Within ML-r²SCAN+rVV10 with HSE06 band edges, In$_{Zn}$ in ZnInGeP$_3$ (#8) (growth conditions giving the lowest defect formation energy) (remark: further charges may be stable) is found to have a formation energy (charge +1, Fermi level at VBM) of -0.47 eV.

Eu$_{Ba}$ in BaZn$_2$(AsO$_4$)$_2$ (#14) (growth conditions giving the lowest defect formation energy) was studied in ML-r²SCAN with HSE06 band edges (remark: further charges may be stable), where its formation energy (charge +1, Fermi level at VBM) equals -1.87 eV.

V$_{Br}$ in Sr$_2$(BO$_3$)Br (#150) (growth conditions giving the lowest defect formation energy) was studied in ML-r²SCAN with HSE06 band edges (remark: further charges may be stable), where its formation energy (charge +1, Fermi level at VBM) equals -2.91 eV.

Within ML-r²SCAN with HSE06 band edges, C$_{O}$ in YMo$_2$SbO$_9$ (#15) (growth conditions giving the lowest defect formation energy) (remark: further charges may be stable) is found to have a formation energy (charge +1, Fermi level at VBM) of 3.02 eV.

F$_{S}$ in AgBiP$_2$S$_6$ (#2) (growth conditions giving the lowest defect formation energy) was studied in ML-r²SCAN+rVV10 with HSE06 band edges (remark: further charges may be stable), where its formation energy (charge +1, Fermi level at VBM) equals -0.50 eV.

F$_{i}$ in CuSnF$_6$ (#148) (growth conditions giving the lowest defect formation energy) was studied in ML-r²SCAN with HSE06 band edges (remark: further charges may be stable), where its formation energy (charge +1, Fermi level at VBM) equals 1.09 eV.

Si$_{Al}$ in Li$_2$TlAlS$_4$ (#82) (growth conditions giving the lowest defect formation energy) was studied in ML-r²SCAN with HSE06 band edges (remark: further charges may be stable), where its formation energy (charge +1, Fermi level at VBM) equals -1.49 eV.

F$_{Te}$ in DyBi$_7$Te$_8$S$_4$ (#11) (growth conditions giving the lowest defect formation energy) was studied in ML-r²SCAN+rVV10 with HSE06 band edges (remark: further charges may be stable), where its formation energy (charge +1, Fermi level at VBM) equals 0.36 eV.

Al$_{Mg}$ in magnesium hafnate (#63) (growth conditions giving the lowest defect formation energy) was studied in ML-r²SCAN with HSE06 band edges (remark: further charges may be stable), where its formation energy (charge +1, Fermi level at VBM) equals -3.18 eV.

Cl on O's site in LaV3O9 (P21/m) (in the growth that favours it most) was studied in ML-r²SCAN with HSE06 band edges (remark: further charges may be stable), where its formation energy (charge +1, Fermi level at VBM) equals -1.25 eV.

Within ML-r²SCAN with HSE06 band edges, Pt$_{Zn}$ in ordered Cd$_{0.125}$Zn$_{0.875}$Se (#216) (growth conditions giving the lowest defect formation energy) (remark: further charges may be stable) is found to have a formation energy (charge +1, Fermi level at VBM) of 1.18 eV.

O$_{i}$ in La$_2$VAsO$_8$ (#14) (growth conditions giving the lowest defect formation energy) was studied in ML-r²SCAN with HSE06 band edges (remark: further charges may be stable), where its formation energy (charge +1, Fermi level at VBM) equals 0.94 eV.

Within ML-r²SCAN with HSE06 band edges, V$_{P}$ in Ca$_6$AlP$_5$ (#193) (growth conditions giving the lowest defect formation energy) (remark: further charges may be stable) is found to have a formation energy (charge +1, Fermi level at VBM) of -0.13 eV.

Within ML-r²SCAN+rVV10 with HSE06 band edges, Sn$_{Ge}$ in copper cadmium germanium selenide (#121) (growth conditions giving the lowest defect formation energy) (remark: further charges may be stable) is found to have a formation energy (charge +1, Fermi level at VBM) of 0.74 eV.

Within ML-r²SCAN with HSE06 band edges, Zn$_{Mg}$ in magnesia (growth conditions giving the lowest defect formation energy) (remark: further charges may be stable) is found to have a formation energy (charge +1, Fermi level at VBM) of -0.47 eV.

Within ML-r²SCAN with HSE06 band edges, V$_{P}$ in ordered Al$_{0.25}$Ga$_{0.75}$P (#215) (growth conditions giving the lowest defect formation energy) (remark: further charges may be stable) is found to have a formation energy (charge +1, Fermi level at VBM) of 1.83 eV.